Approximate values from a learned model for possibly hypothetical materials (not simulated directly)

[ML-r2SCAN shifted to the HSE06 gap] Rb3YTa2O8 (space group P-3m1): limiting efficiency of a 0.5-micrometre-thick solar cell based on the direct absorption spectrum = 0.1 %
[ML-r2SCAN shifted to the HSE06 gap] BiSb3H2O9 (space group Pmc21): limiting efficiency of a 0.5-micrometre-thick solar cell based on the direct absorption spectrum = 0.2 %
[ML-r2SCAN+rVV10 shifted to the HSE06 gap] B4H14MoN2S4 (space group P-1): limiting efficiency of a 0.5-micrometre-thick solar cell based on the direct absorption spectrum = 13.9 %
[ML-r2SCAN shifted to the HSE06 gap] Na2LiP (space group P63/mmc): limiting efficiency of a 0.5-micrometre-thick solar cell based on the direct absorption spectrum = 24.8 %
[ML-r2SCAN+rVV10 shifted to the HSE06 gap] sodium bismuth sulfide (space group R-3m): limiting efficiency of a 0.5-micrometre-thick solar cell based on the direct absorption spectrum = 9.1 %
[ML-r2SCAN shifted to the HSE06 gap] Ag2Ta2(P2O7)3 (space group Pc): limiting efficiency of a 0.5-micrometre-thick solar cell based on the direct absorption spectrum = 0.3 %
[ML-r2SCAN+rVV10 shifted to the HSE06 gap] LiTlGeF4 (space group P21/m): limiting efficiency of a 0.5-micrometre-thick solar cell based on the direct absorption spectrum = 0.0 %
[ML-r2SCAN shifted to the HSE06 gap] NaSr2ReO6 (space group Fm-3m): limiting efficiency of a 0.5-micrometre-thick solar cell based on the direct absorption spectrum = 0.6 %
[ML-r2SCAN+rVV10 shifted to the HSE06 gap] Li2Ge2Te3S (space group Pmn21): limiting efficiency of a 0.5-micrometre-thick solar cell based on the direct absorption spectrum = 22.2 %
[ML-r2SCAN+rVV10 shifted to the HSE06 gap] K3Na2RbBr6 (space group C2/m): limiting efficiency of a 0.5-micrometre-thick solar cell based on the direct absorption spectrum = 0.0 %
[ML-r2SCAN shifted to the HSE06 gap] CaTi2O5 (space group Cmcm): limiting efficiency of a 0.5-micrometre-thick solar cell based on the direct absorption spectrum = 0.0 %
[ML-r2SCAN shifted to the HSE06 gap] SrPdSnSe2S2 (space group P4/nbm): limiting efficiency of a 0.5-micrometre-thick solar cell based on the direct absorption spectrum = 11.0 %
[ML-r2SCAN+U+rVV10 shifted to the HSE06 gap] In2VI2Cl4 (space group I4/m): limiting efficiency of a 0.5-micrometre-thick solar cell based on the direct absorption spectrum = 15.4 %
[ML-r2SCAN+rVV10 shifted to the HSE06 gap] SrAc2S4 (space group I-42d): limiting efficiency of a 0.5-micrometre-thick solar cell based on the direct absorption spectrum = 0.9 %
[ML-r2SCAN shifted to the HSE06 gap + SOC] Cs2LiBiBr6 (space group Fm-3m): limiting efficiency of a 0.5-micrometre-thick solar cell based on the direct absorption spectrum = 2.9 %
[ML-r2SCAN+rVV10 shifted to the HSE06 gap] Li6CdCl8 (space group Fm-3m): limiting efficiency of a 0.5-micrometre-thick solar cell based on the direct absorption spectrum = 0.0 %
[ML-r2SCAN shifted to the HSE06 gap] Ba2CaSn3O10 (space group Pnnm): limiting efficiency of a 0.5-micrometre-thick solar cell based on the direct absorption spectrum = 1.3 %
[ML-r2SCAN+rVV10 shifted to the HSE06 gap] Li10Zn3Cd2Si5Te20 (space group P-1): limiting efficiency of a 0.5-micrometre-thick solar cell based on the direct absorption spectrum = 10.3 %
[ML-r2SCAN shifted to the HSE06 gap] Ca2TbSbO6 (space group Fm-3m): limiting efficiency of a 0.5-micrometre-thick solar cell based on the direct absorption spectrum = 0.0 %
[ML-r2SCAN shifted to the HSE06 gap] EuCdLa5O10 (space group P21/c): limiting efficiency of a 0.5-micrometre-thick solar cell based on the direct absorption spectrum = 0.6 %
[ML-r2SCAN shifted to the HSE06 gap] Bi2PtCO6 (space group C2/c): limiting efficiency of a 0.5-micrometre-thick solar cell based on the direct absorption spectrum = 3.6 %
[ML-r2SCAN shifted to the HSE06 gap] RbY3CuTcS3O5 (space group P1): limiting efficiency of a 0.5-micrometre-thick solar cell based on the direct absorption spectrum = 17.0 %
[ML-r2SCAN+rVV10 shifted to the HSE06 gap] (C3H5OBr2)(BrO3) (space group Cc): limiting efficiency of a 0.5-micrometre-thick solar cell based on the direct absorption spectrum = 0.0 %
[ML-r2SCAN shifted to the HSE06 gap] La6BO6N3 (space group Cmcm): limiting efficiency of a 0.5-micrometre-thick solar cell based on the direct absorption spectrum = 6.4 %
[ML-r2SCAN shifted to the HSE06 gap] K2Pd3Te4 (space group Fmmm): limiting efficiency of a 0.5-micrometre-thick solar cell based on the direct absorption spectrum = 18.5 %
[ML-r2SCAN shifted to the HSE06 gap] AlTaIr2Sb2 (space group P3m1): limiting efficiency of a 0.5-micrometre-thick solar cell based on the direct absorption spectrum = 17.1 %
[ML-r2SCAN shifted to the HSE06 gap] Yb2CdGeO6 (space group Pbcn): limiting efficiency of a 0.5-micrometre-thick solar cell based on the direct absorption spectrum = 0.0 %
[ML-r2SCAN+rVV10 shifted to the HSE06 gap] C8H14N2O7S2 (space group P2/c): limiting efficiency of a 0.5-micrometre-thick solar cell based on the direct absorption spectrum = 0.0 %
[ML-r2SCAN+rVV10 shifted to the HSE06 gap] Tl4SnSiS6 (space group P1): limiting efficiency of a 0.5-micrometre-thick solar cell based on the direct absorption spectrum = 9.2 %
[ML-r2SCAN shifted to the HSE06 gap + SOC] K3BiSb2O6 (space group P-3m1): limiting efficiency of a 0.5-micrometre-thick solar cell based on the direct absorption spectrum = 20.2 %
[ML-r2SCAN+rVV10 shifted to the HSE06 gap] LaI2F (space group I4/m): limiting efficiency of a 0.5-micrometre-thick solar cell based on the direct absorption spectrum = 0.2 %
[ML-r2SCAN shifted to the HSE06 gap] lithium neodymium tetraphosphate (space group P21/c): limiting efficiency of a 0.5-micrometre-thick solar cell based on the direct absorption spectrum = 0.0 %